Output of a DFT surrogate:

When Ba3Ta2O8 (barium tantalum oxide) [C2221, #20] is calculated with ML-DFT-HSE06, the electronic permittivity is 3.58. We ran ML-HSE06 + SOC on the interface of Hg0.6875Zn0.3125S0.0625Te0.9375 with CdxMg1−xTe (x = 0.125) (substrate: Zn0.125Cd0.875Te(001)) (remark: this method failed a lab check) and found that its electron barrier from the first layer into the second is 1.59 eV. When a (112) slab of Cs8Ag8Bi7ScI40 [P-1, #2] is calculated with ML-DFT-r2SCAN, the ionization energy is 5.88 eV. We ran ML-DFT-r2SCAN on Rb2AgIrH6 (rubidium silver iridium hydride) [Pna21, #33] and found that its hole mass is 6.8 m_e. When a (010) slab of Ti(OH)F [P21/c, #14] (from the bulk band edges) is calculated with ML-r²SCAN+rVV10, the ionization energy is 4.78 eV. We ran ML-DFT-r2SCAN on PbZnBK2O9 [P-1] and found that its bulk modulus is 43.6 GPa. We ran ML-DFT-HSE06 on W3Se2S4 [P3m1] and found that its predicted band gap is 1.21 eV. We ran ML-r²SCAN+rVV10 on amorphous Sn65Ga28Zn7 oxide (remark: a learned potential made the glass) and found that its formation energy is -1.79 eV/atom.